Machine-learning estimates for known or invented materials (not calculations)

Within ML-r²SCAN+rVV10 with HSE06 band edges, the Be(0001)/Li-terminated γ-LiAlO2-structured LiAlO₂(101) interface is found to have an electron barrier of 3.25 eV.
Within ML-r²SCAN+rVV10 with HSE06 band edges, the Bi(0001)/ZrO₂(100) (polar orthorhombic hafnia type) interface is found to have an electron barrier of 1.59 eV.
Within ML-r²SCAN+rVV10 with HSE06 band edges, the CuAu(101)/rhombohedral perovskite-structured LaAlO₃(10−14) interface is found to have an electron barrier of 1.84 eV.
the Pt(001)/rock salt-structured BaO(001) interface was studied in ML-r²SCAN+rVV10 with HSE06 band edges, where its electron barrier equals 1.65 eV.
the Sn(100)/C(001) (diamond type) interface was studied in ML-r²SCAN+rVV10 with HSE06 band edges, where its electron barrier equals 4.43 eV.
Within ML-r²SCAN+rVV10 with HSE06 band edges, the Al(111)/orthorhombic perovskite-structured CaTiO₃(100) interface is found to have an electron barrier of 0.02 eV.
Within ML-r²SCAN+rVV10 with HSE06 band edges, the Cu₃Au(111)/ZrO₂(−111) (baddeleyite type) interface is found to have an electron barrier of 1.62 eV.
the Os(0001)/GeO₂(100) (rutile type) interface was studied in ML-r²SCAN+rVV10 with HSE06 band edges, where its electron barrier equals 0.76 eV.
Within ML-r²SCAN+rVV10 with HSE06 band edges, the Zr(0001)/rock salt-structured NaF(001) interface is found to have an electron barrier of 2.12 eV.
Within ML-r²SCAN+rVV10 with HSE06 band edges, the Rh(001)/SiC(11−20) (4H type) interface is found to have an electron barrier of 1.79 eV.
Within ML-r²SCAN+rVV10 with HSE06 band edges, the Ni(001)/In₂O₃(110) (bixbyite type) interface is found to have an electron barrier of -0.17 eV.
Within ML-r²SCAN+rVV10 with HSE06 band edges, Pt3Sn(111) on HfO2(110) (polar orthorhombic hafnia structure) is found to have an electron barrier of 3.27 eV.
Within ML-r²SCAN+rVV10 with HSE06 band edges, Cd(0001) on KBr(110) (rock salt structure) is found to have an electron barrier of 2.27 eV.
Within ML-r²SCAN+rVV10 with HSE06 band edges, the La(111)/andalusite-structured Al₂SiO₅(001) interface is found to have an electron barrier of 2.35 eV.
the Re(0001)/fluorite-structured SrF₂(111) interface was studied in ML-r²SCAN+rVV10 with HSE06 band edges, where its electron barrier equals 3.38 eV.
the Re(0001)/cubic perovskite-structured KMgF₃(110) interface was studied in ML-r²SCAN+rVV10 with HSE06 band edges, where its electron barrier equals 3.45 eV.
the Cu₃Au(111)/γ-LiAlO2-structured LiAlO₂(100) interface was studied in ML-r²SCAN+rVV10 with HSE06 band edges, where its electron barrier equals 2.71 eV.
the Ag(001)/La-terminated X1 oxyorthosilicate-structured La₂SiO₅(010) interface was studied in ML-r²SCAN+rVV10 with HSE06 band edges, where its electron barrier equals 2.52 eV.
Within ML-r²SCAN+rVV10 with HSE06 band edges, W(110) on BaO-ended BaZrO3(001) (cubic perovskite structure) is found to have an electron barrier of 0.88 eV.
the Ir(111)/matlockite-structured LaOBr(001) interface was studied in ML-r²SCAN+rVV10 with HSE06 band edges, where its electron barrier equals 2.14 eV.
the Pt₃Sn(111)/bixbyite-structured Sc₂O₃(110) interface was studied in ML-r²SCAN+rVV10 with HSE06 band edges, where its electron barrier equals 2.87 eV.
Within ML-r²SCAN+rVV10 with HSE06 band edges, the Pd(111)/GeO₂(101) (rutile type) interface is found to have an electron barrier of 1.00 eV.
Au(111) on KMgF3(110) (cubic perovskite structure) was studied in ML-r²SCAN+rVV10 with HSE06 band edges, where its electron barrier equals 4.29 eV.
Ag(001) on AlN(11−20) (wurtzite structure) was studied in ML-r²SCAN+rVV10 with HSE06 band edges, where its electron barrier equals 2.97 eV.
Ta(110) on ThO2(111) (fluorite structure) was studied in ML-r²SCAN+rVV10 with HSE06 band edges, where its electron barrier equals 1.75 eV.
Within ML-r²SCAN+rVV10 with HSE06 band edges, the Ni(001)/rutile-structured ZnF₂(110) interface is found to have an electron barrier of 1.71 eV.
the W(110)/rock salt-structured ScN(001) interface was studied in ML-r²SCAN+rVV10 with HSE06 band edges, where its electron barrier equals -0.32 eV.
Os(0001) on NaTaO3(001) (orthorhombic perovskite structure) was studied in ML-r²SCAN+rVV10 with HSE06 band edges, where its electron barrier equals 0.59 eV.
the Ta(110)/Ga₂O₃(100) (β-gallia type) interface was studied in ML-r²SCAN+rVV10 with HSE06 band edges, where its electron barrier equals 0.18 eV.
the Ga(010)/Zr-terminated orthorhombic perovskite-structured SrZrO₃(101) interface was studied in ML-r²SCAN+rVV10 with HSE06 band edges, where its electron barrier equals 1.84 eV.
Within ML-r²SCAN+rVV10 with HSE06 band edges, the Rh(111)/zinc blende-structured BP(110) interface is found to have an electron barrier of 1.48 eV.
Within ML-r²SCAN+rVV10 with HSE06 band edges, Cu3Au(111) on Na2O(110) (antifluorite structure) is found to have an electron barrier of 1.08 eV.